compound, space group, case, theory, remark, result
Cd2GeSiP4, I-4, P vacancy, ML-HSE06, further charges may be stable, transition level above valence band (0/-1) 1.0 eV
monoclinic TiGeO4, "P2_1/c, No. 14", -, ML-r2SCAN and HSE06, -, static permittivity 79
"I-43d Bi4Ge3O12(100)/I-4 Cu2ZnSnS4(100) junction, lattice match 2", -, -, ML-r2SCAN+rVV10 with HSE06 band edges, -, valence offset (film less substrate) -2.1 eV
Y8MgBiSb2Au4, P2/m, -, ML-r2SCAN+rVV10, -, plasma frequency 2.4 eV
trigonal mercury ruthenium oxide Hg6Ru3O14, "P3, No. 143", -, ML-HSE06, -, predicted band gap 1.3 eV
Zr3Fe2CoPt3Au, P-3m1, (01-12) surface, ML-r2SCAN, -, surface energy 1.8 J/m2
Rb2SCl6, P213, -, ML-r2SCAN+rVV10, -, hole mass 5 m_e
Ba3Bi4O12, Im-3m, (100) surface, ML-r2SCAN, -, surface energy 0.8 J/m2
Re3Lu on amorphous HfO2, -, -, ML-r2SCAN, a learned potential made the glass; this method failed a lab check, effective work function 3.5 eV
amorphous Si0.4As0.32Sb0.08Se0.2, -, -, ML-r2SCAN with HSE06's shift, a learned potential made the glass; this method failed a lab check, predicted Tauc gap 1.2 eV
InZr on amorphous ZrO2, -, -, ML-r2SCAN, a learned potential made the glass, unrelaxed work of separation 2.1 J/m²
"AgTaO3/LaAlxSc1−xO3 (x = 0.5) interface, (001) orientation, at the in-plane lattice constant of PbZr0.5Sn0.5O3", -, -, an ML model of a dielectric-dependent hybrid + spin-orbit coupling, this method failed a lab check, electron barrier from the first layer into the second 2.2 eV